Surrogate-model predictions

[ML-r2SCAN+rVV10] BeO(11−20) (wurtzite type) with a La(111) overlayer (remark: this method failed a lab check: a work of adhesion's change between two substrates): work of separation = 1 J/m^2
[ML-r2SCAN+rVV10] Au(100) on top of Y2BiO2(101): work of separation = 1.4 J/m^2
[ML-r2SCAN+rVV10] TaB2(10-11) on top of LaCu2(0001): work of separation = 2.9 J/m^2
[ML-r2SCAN+rVV10] TiSe(10-10) on top of PbS(100) (remark: this method failed a lab check: work of separation): work of separation = 0.3 J/m^2
[ML-r2SCAN+rVV10] Cmcm CaAg(001) on P-3m1 Sc2C(0001): work of separation = 1.7 J/m^2
[ML-r2SCAN+rVV10] AlNbO4(20-1) on top of ZnAs(010): work of separation = 0.4 J/m^2
[ML-r2SCAN+rVV10] cubic GaN(110) on top of SrF2(110): work of separation = 0.8 J/m^2
[ML-r2SCAN+rVV10] PdCu3(111) on top of hexagonal C(0001): work of separation = 0.5 J/m^2
[ML-r2SCAN+rVV10] P21212 Pd7Se4(100) on P42/n Hf3Ge(100): work of separation = 4.3 J/m^2
[ML-r2SCAN+rVV10] WC(10-10) on top of CuS(0001): work of separation = 2.3 J/m^2
[ML-r2SCAN+rVV10] P21 Te2O5(001) on Immm Na2PtO2(011): work of separation = 0.9 J/m^2
[ML-r2SCAN+rVV10] P63/mmc Sr(0001) on Pm-3m PdCu3(100): work of separation = 2.3 J/m^2
[ML-r2SCAN+rVV10] CoB(001) on top of Cu3PSe4(110) (remark: this method failed a lab check: work of separation): work of separation = 2.1 J/m^2
[ML-r2SCAN+rVV10] HoTe(100) on top of BaAg2(121): work of separation = 1 J/m^2
[ML-r2SCAN+rVV10] P(010) on top of Ag2SO4(011): work of separation = 0.7 J/m^2
[ML-r2SCAN+rVV10] Al4C3(0001) on top of Ba3P2O8(0001): work of separation = 0.4 J/m^2